Estimates from a network trained on simulations for real and hypothetical materials (not calculations)

1. Sr2ScMoO6 (space group P21/c): ML-r2SCAN+U and HSE06 reflectance below the gap 0.144
2. orthorhombic Mg2Nb3AlGa4Rh2 (space group Pnma, #62): ML-r²SCAN rms Fermi velocity 3.25 ×10⁵ m/s
3. triclinic Mg8Si2Se2S9 (space group P-1, #2): ML-r2SCAN+rVV10 hole mass (along c) 1.51 m_e
4. monoclinic LaRb3P2S8 (space group C2/c, #15): ML-r2SCAN shifted to the HSE06 gap refractive index at long wavelengths 2.04
5. triclinic Mg4SnN4 (space group P-1, #2): ML-r²SCAN elastic constant (C13) 67 GPa
6. monoclinic K2Fe2RuO6 (space group C2/m, #12): ML-r²SCAN magnetisation 0.006 T
7. AcCoIO6 (space group P312): ML-r2SCAN shifted to the HSE06 gap birefringence at long wavelengths 0.057
8. rhombohedral ScGeH3CO3 (space group R-3, #148), neutral vacant oxygen site: ML-r²SCAN change of the net moment by a vacancy -0.005 μB